Estimated by a model fitted to DFT

Q: What does ML-predicted HSE06 give for a N_i interstitial beside Fe substituting for Al in wurtzite AlN?
A: The complex binding energy, Fe_Al(-1) + N_i(-1) → Fe_Al–N_i(-2) is 0.29 eV.

Q: What does surrogate HSE06 give for the +3 state of Mn in interstitial configuration in YOF (rhombohedral)?
A: The migration barrier is 1.76 eV.